ML estimates for real and hypothetical materials (not calculations).

[ML-r2SCAN] face-centered tetragonal In, single ruthenium impurity atom: solution energy E_sol (elemental solute reference) = 1.27 eV
[ML-r2SCAN+U] Mn2ZrCuO8 in P4mm: predicted band-gap energy = 0.00 eV
[ML-HSE06 with spin–orbit coupling] GaSb–In0.3125Al0.375Ga0.3125As0.6875Sb0.3125 heterointerface on InAs(110) (remark: this method failed a lab check): conduction band lineup (In0.3125Al0.375Ga0.3125As0.6875Sb0.3125 measured from GaSb) = -0.48 eV
[ML-r2SCAN+rVV10] NaLaBr4 in P213, No. 198: hole effective mass = 4.0 mₑ
[ML-r2SCAN] Pd2AlSn in P4/mmm, No. 123: K0 = 133 GPa
[ML-r2SCAN] TiNb5B8 in P-4m2, No. 115: resistivity ρ at 300 K = 12.0 micro-ohm cm
[ML-r2SCAN] largely disordered Ag3Ru on amorphous ZrO2 with 7 O/nm² between them (remark: a learned potential made the glass): unrelaxed interfacial separation energy per unit area = 2.74 J m-2
[ML-r2SCAN] CrV2B in Cmcm: plasma frequency ωp = 3.63 eV
[ML-r2SCAN with HSE06 band edges] PdTe contact on O-terminated diamond(110) (remark: this method failed a lab check): n-type Schottky barrier height = 3.43 eV
[ML-r2SCAN] Sc2TaZr3P6 in C2/m, No. 12: modulus of rigidity (G) = 80 GPa
[ML-r2SCAN] Ni2Nb9S6 in P-62m: K0 = 127 GPa
[ML-r2SCAN with HSE06 band edges] Ta2Co contact on SiGe(110) (remark: this method failed a lab check): n-type Schottky barrier height = 0.65 eV